SrYSi2 [P21/m] was studied in ML-r²SCAN, where its plasma frequency equals 2.61 eV.

Ba4Ge2O [P21/m] was studied in ML-r²SCAN, where its plasma frequency equals 0.77 eV.

CaMoNiP2 [I-4m2] was studied in ML-r²SCAN, where its plasma frequency equals 2.95 eV.

VFe5Pt6 [Cmmm] was studied in ML-r²SCAN, where its plasma frequency equals 4.92 eV.

CaFe21Ni13Bi12 [R3m] was studied in ML-r²SCAN, where its plasma frequency equals 2.83 eV.

Er3Al7P4 [C2/m] was studied in ML-r²SCAN, where its plasma frequency equals 3.29 eV.

Within ML-r²SCAN, La2Mg2Co2Ag3 [P-3m1] is found to have a plasma frequency of 2.76 eV.

CaW5Mo6 [Pc] was studied in ML-r²SCAN, where its plasma frequency equals 4.23 eV.

Within ML-r²SCAN, Ba3CoIn [Cmcm] is found to have a plasma frequency of 1.69 eV.

Within ML-r²SCAN, La8NiAg2 [C2/m] is found to have a plasma energy in r2SCAN of 2.24 eV.

Zr12Ti13Mn3Sn9 [Amm2] was studied in ML-r²SCAN, where its plasma frequency equals 1.67 eV.

Sc2Ag2Ir3 [Pm-3m] was studied in ML-r2SCAN+rVV10, where its plasma frequency equals 4.66 eV.

BaMgAlSi2 [P1] was studied in ML-r²SCAN, where its plasma frequency equals 2.60 eV.

AgTiVSe4 [Imma] was studied in ML-r²SCAN, where its plasma frequency equals 0.85 eV.

SrPt2AlZn [P4/nmm] was studied in ML-r²SCAN, where its plasma frequency equals 4.80 eV.

Tb5YN4 [Cm] was studied in ML-r2SCAN, from the Fermi surface, where its mean plasma frequency equals 2.69 eV.

Within ML-r²SCAN, CaCu2Ag [Cmcm] is found to have a plasma frequency of 5.25 eV.

Within ML-r²SCAN, BaCu2Ge [R-3m] is found to have a plasma frequency of 4.42 eV.

Within ML-r²SCAN, VMnCo6 [Pm-3] is found to have a plasma frequency of 3.46 eV.

Within ML-r²SCAN, VPd4Au3 [I4/mmm] is found to have a plasma frequency of 3.29 eV.

Sr3Ga [R-3m] was studied in ML-r2SCAN+rVV10, where its plasma frequency equals 1.90 eV.

YSc4In3Au12 [C2/m] was studied in ML-r²SCAN, where its plasma frequency equals 3.60 eV.

Ba5Ag6 [Cmmm] was studied in ML-r²SCAN, where its plasma frequency equals 2.76 eV.

Within ML-r2SCAN+rVV10, Mg5As2P7 [Ccce] is found to have a plasma frequency of 2.66 eV.